Machine-learning estimates for materials that may not exist

According to ML-r²SCAN, non-crystalline W18.1Y7Al4.1O70.8 (remark: a learned potential made the glass) has a static dielectric constant of 10.5.
At the ML-r²SCAN level, WN (space group P63/mmc) shows a mean linear thermal expansion at 300 K of 6.3 ppm/K.
At the ML-r²SCAN level, a HfIn gate on a-SiO2 (remark: a learned potential made the glass; this method failed a lab check) shows an effective work function of 4.10 eV.
According to ML-r²SCAN+rVV10, ML Bi2Te3 supported on Ir(110) has a unrelaxed work of separation of 3.15 J/m².